# Properties predicted by machine learning for possibly hypothetical materials

[ML-HSE06 + spin-orbit coupling] In0.125Al0.375Ga0.5N/In0.25Al0.4375Ga0.3125N on GaN(0001) (remark: this method failed a lab check): hole barrier from In₀.₁₂₅Al₀.₃₇₅Ga₀.₅N into In₀.₂₅Al₀.₄₃₇₅Ga₀.₃₁₂₅N = -0.10 eV
[ML-HSE06] barium magnesium tungsten oxide Ba₂MgWO₆ (I4/m), Sm substitutional on Ba (remark: further charges may be stable; 4f levels left out): (+/0) level relative to the valence band maximum = 3.77 eV
[ML-r2SCAN+rVV10] a-Te-Ga-Al-Ge (37 at.% Ga, 10 at.% Al and 6 at.% Ge, balance Te) (remark: a learned potential made the glass): mass density ρ_m = 5.18 g/cm^3
[ML-r2SCAN] NbO contact on BAs(001): interfacial energy per unit area (γ_int) = -0.76 J/m^2
[ML-r2SCAN with HSE06 band edges] Ni₃B contact on GaN(0001) (remark: this method failed a lab check): φ_Bn = 1.27 eV
[ML-r2SCAN with HSE06's shift] a-Te-Sn (12 at.% Sn, balance Te) (remark: a learned potential made the glass; this method failed a lab check): estimated optical band gap E_g from the Tauc plot = 0.30 eV
[ML-r2SCAN+rVV10] amorphous bismuth aluminum tellurium tungsten oxide (Al/(Bi+Al+Te+W) = 0.25, Te/(Bi+Al+Te+W) = 0.19, W/(Bi+Al+Te+W) = 0.09) (remark: a learned potential made the glass): mass density ρ_m = 6.76 g/cm^3
[ML-PBE0] Ra15CdO4F24 (Cm): estimated band-gap energy = 4.86 eV